amorphous Zr62Bi26Ti12 oxide; ML-r2SCAN with HSE06's shift (remark: a learned potential made the glass; this method failed a lab check); estimated band gap energy by the Tauc method 3.93 eV
rhombohedral CHfNZr (space group R3m); ML-r2SCAN+rVV10; rigidity modulus 193 GPa
amorphous Si51Co39P10 oxide; ML-r2SCAN+rVV10 (remark: a learned potential made the glass); density 3.02 g/cc
orthorhombic PtY<sub>2</sub> (space group Pnma), Pt–Y exchange defect, charge: 0; ML-r2SCAN; site-exchange energy for two neighboring atoms 3.48 eV
Ge<sub>27</sub>As<sub>32</sub>Se<sub>41</sub> glass (at.%); ML-r2SCAN+D3 (remark: a learned potential made the glass); formation energy E<sub>f</sub> -0.05 eV atom⁻¹
RhTe (space group P63/mmc); ML-r2SCAN; resistivity ρ at 300 K 25.6 uOhm cm
hexagonal Ag<sub>5</sub>C<sub>5</sub>Sc<sub>4</sub>Y<sub>6</sub> (space group P6<sub>3</sub>/mmc); ML-r2SCAN; incompressibility 83 GPa
tetragonal Bi<sub>2</sub>NiTa (space group P4/nmm), (100)-oriented surface; ML-r2SCAN; γ<sub>surf</sub> 0.33 J m-2
monoclinic K<sub>3</sub>S<sub>3</sub>Tl (space group C2/m); ML-r2SCAN+rVV10; CBM effective mass 0.45 m₀
triclinic C<sub>4</sub>H<sub>14</sub>F<sub>6</sub>N<sub>8</sub>S<sub>2</sub>Ti (space group P-1); ML-r2SCAN+rVV10; m<sub>h</sub>* 7.9 m₀
InAs/MgSe<sub>1−x</sub>Te<sub>x</sub> (x = 0.375) heterojunction on a (110) AlSb substrate; ML-HSE06 with spin–orbit coupling (remark: this method failed a lab check); valence band step from MgSe<sub>0.625</sub>Te<sub>0.375</sub> to InAs 1.15 eV
monoclinic Cs<sub>3</sub>O<sub>5</sub>Rb<sub>3</sub>Zn<sub>2</sub> (space group Cm), carriers: electrons; ML-HSE06 with spin-orbit coupling where it matters, over all directions; CBM effective mass 0.42 m₀
Si<sub>0.99</sub>Al<sub>0.01</sub>O<sub>0.24</sub>N<sub>1.17</sub> glass; ML-r2SCAN+rVV10 (remark: a learned potential made the glass); Young modulus 234 GPa
CaHfSeF (space group P4/nmm), neutral Se vacancy, Se-rich; ML-r2SCAN; ΔE<sub>f</sub> 4.44 eV
hexagonal WSe<sub>2</sub> (0001) on top of hexagonal CuAlO<sub>2</sub> (11-20); ML-r2SCAN+rVV10 with HSE06 band edges; valence band step from CuAlO<sub>2</sub> to WSe<sub>2</sub> 0.38 eV
Pnma PdSi(101) on P63/mcm Hf5Al3N(10-10); ML-r2SCAN+rVV10 (remark: this method failed a lab check); work of separation W<sub>sep</sub> 3.28 J m-2
monoclinic Ca<sub>2</sub>HfO<sub>6</sub>Si (space group P2<sub>1</sub>/c); ML-r2SCAN; m<sub>h</sub>* 3.03 m₀
cubic BAs (110) on top of orthorhombic CsPbBr<sub>3</sub> (010), coincidence cell 2; ML-r2SCAN+rVV10 with HSE06 band edges; valence band step from CsPbBr<sub>3</sub> to BAs 0.39 eV
ScIr on c-BN(110); ML-r2SCAN with HSE06 band edges (remark: this method failed a lab check); Schottky barrier to the conduction band 2.99 eV
amorphous Ga0.9Be0.1O1.05N0.26 on 4H-SiC; ML-r2SCAN with hybrid band edges (remark: a learned potential made the glass; this method failed a lab check); electron tunneling barrier -1.05 eV
monoclinic As<sub>2</sub>LaPd<sub>5</sub>Rb<sub>2</sub> (space group P2<sub>1</sub>/c), (011)-oriented surface; ML-r2SCAN; work function 2.74 eV
junction between KNbO3 and BiAl0.25Sc0.75O3, strained to CaGeO3 (001); an ML model of a dielectric-dependent hybrid with spin–orbit coupling (remark: this method failed a lab check); conduction band step from KNbO<sub>3</sub> to BiAl<sub>0.25</sub>Sc<sub>0.75</sub>O<sub>3</sub> 1.50 eV
In<sub>0.5</sub>Al<sub>0.375</sub>Ga<sub>0.125</sub>P/Si<sub>1−x</sub>Ge<sub>x</sub> (x = 0.96875) heterojunction on a (001) GaAs substrate; ML-HSE06 with spin–orbit coupling (remark: this method failed a lab check); conduction band step from In<sub>0.5</sub>Al<sub>0.375</sub>Ga<sub>0.125</sub>P to Si<sub>0.03125</sub>Ge<sub>0.96875</sub> -0.18 eV
C15 YPt<sub>2</sub> (100) on a rhombohedral CdCN<sub>2</sub> (01-12) substrate; ML-r2SCAN+rVV10 with HSE06 band edges (remark: this method failed a lab check); Schottky barrier to the conduction band 1.90 eV
Pd5In3 on α-Ga2O3(0001); ML-r2SCAN with HSE06 band edges (remark: this method failed a lab check); Schottky barrier to the conduction band 1.63 eV
Cd (0001)/rock salt-structured CaO (110) stack; ML-r2SCAN+rVV10 (remark: this method failed a lab check); work of separation W<sub>sep</sub> 1.16 J m-2
monoclinic BiCu<sub>3</sub>F<sub>11</sub>Rb<sub>2</sub> (space group Cm); ML-r2SCAN+U; estimated bandgap energy 2.76 eV
tetragonal HfSiTi (space group P4/nmm), (103)-oriented surface; ML-r2SCAN; γ<sub>surf</sub> 2.19 J m-2
rhombohedral La<sub>2</sub>MgO<sub>6</sub>Ti (space group R-3), (0001)-oriented surface; ML-r2SCAN; γ<sub>surf</sub> 1.40 J m-2
β-Al<sub>0.75</sub>In<sub>0.5</sub>Ga<sub>0.75</sub>O<sub>3</sub>/β-Ga<sub>2</sub>O<sub>3</sub> heterojunction on a (010) β-Al<sub>0.5</sub>In<sub>0.5</sub>GaO<sub>3</sub> substrate; an ML model of a dielectric-dependent hybrid with spin–orbit coupling (remark: this method failed a lab check); valence band step from β-Ga<sub>2</sub>O<sub>3</sub> to β-Al<sub>0.75</sub>In<sub>0.5</sub>Ga<sub>0.75</sub>O<sub>3</sub> -0.03 eV
monoclinic Bi<sub>2</sub>Ni<sub>3</sub>S<sub>2</sub> (space group P2<sub>1</sub>); ML-r2SCAN+rVV10; incompressibility 77 GPa
monoclinic FeIn<sub>6</sub>Pt (space group C2/m); ML-r2SCAN; formation energy -0.13 eV atom⁻¹